rhombohedral Y4Lu3N7 (space group R-3)
functional: ML-r²SCAN
density ρ: 8.13 g/cc